Predictions of a model fitted to DFT for real and hypothetical materials.

1. Fe31Ge in Fm-3m, (110) surface: ML-RPBE E_ads(O) from RPBE -1.0 eV
2. glassy Hf0.92Zr0.08O0.86N0.76: ML-r2SCAN+rVV10 (remark: a learned potential made the glass) Young's modulus E 166 GPa
3. amorphous Zr77Lu9Y8La6 oxide: ML-r²SCAN (remark: a learned potential made the glass) zero-frequency dielectric constant 23
4. KNdS4 in P4/nbm, substitutional carbon on the sulfur site: ML-r2SCAN+rVV10 with HSE06 band edges (remark: further charges may be stable; 4f levels left out) (0/-) charge transition level above the VBM 1.4 eV
5. In0.25Ga0.75As/Cd0.9375Mg0.0625S0.3125Se0.5625Te0.125 heterostructure grown on AlSb(001): ML-HSE06+SOC (remark: this method failed a lab check) conduction band offset of Cd0.9375Mg0.0625S0.3125Se0.5625Te0.125 with respect to In0.25Ga0.75As 0.4 eV
6. Nb2Co2GaSi(130) surface in Pmc2_1: ML-r²SCAN surface energy 2.4 J/m²
7. ZrCu5 contact on AlGaSb2(001): ML-r²SCAN specific interface energy γ_i 0.6 J/m²
8. amorphous Hf91Sr9 oxide: ML-r2SCAN with HSE06's shift (remark: a learned potential made the glass; this method failed a lab check) estimated band gap energy by the Tauc method 5.5 eV
9. SrF3 in P-31c: ML-HSE06+D3 estimated bandgap energy 3.9 eV
10. glassy Ti16B10C74 (at.%): ML-r²SCAN (remark: a learned potential made the glass) density ρ 4.5 g cm⁻³
11. Al3Ge10Au3O18 in R3: ML-r²SCAN clamped-ion dielectric permittivity ε(∞) 4.1
12. glassy Si0.87Mg0.09Y0.04O1.72N0.11: ML-r²SCAN (remark: a learned potential made the glass) per-atom formation energy -2.8 eV per atom
13. Bi4Ti3O12 in Cc, Cr on Ti's site: ML-r2SCAN with HSE06 band edges (remark: further charges may be stable) (0/-) charge transition level above the VBM 1.8 eV
14. Rb10Pa3Mn2Ag6Te16 in P-1: ML-r2SCAN, quasi-harmonic to first order r²SCAN orientation-averaged coefficient of linear thermal expansion at room temperature 21 10⁻⁶/K
15. Sc2Pd5Si3 in Cmc2_1: ML-r²SCAN shear elastic modulus 52 GPa
16. NbRuSb in F-43m: ML-r²SCAN average linear thermal expansivity at room temperature 6 10⁻⁶/K
17. crystalline Sb3Mo on amorphous HfSiO4 with 7 O/nm² between them: ML-r²SCAN (remark: a learned potential made the glass) unrelaxed W_sep 1.3 J/m²
18. AgAu5(110) surface in Cm: ML-r²SCAN surface energy 1.0 J/m²
19. Pt3Sn(111) on Y2SiO5(001) (X2 oxyorthosilicate structure): ML-r2SCAN+rVV10 with HSE06 band edges n-type Schottky barrier height 3.9 eV
20. potassium magnesium phosphate in P2_1/c: ML-HSE estimated bandgap energy 6.5 eV
21. Pna21 MgSiN2(010) on Fm-3m MgO(100): ML-r2SCAN+rVV10 with HSE06 band edges valence band offset of MgSiN2 with respect to MgO 1.4 eV
22. glassy (Al2O3)0.391(SrO)0.316(Ta2O5)0.113(SiO2)0.18: ML-r²SCAN (remark: a learned potential made the glass) estimated bandgap with tail states 4.2 eV
23. hexagonal MoS2(0001)/Cu(110): ML-r2SCAN+rVV10 (remark: this method failed a lab check) ideal work of separation 1.1 J/m²
24. CaMn2As2 in P-3m1: ML-r²SCAN formation energy -0.9 eV per atom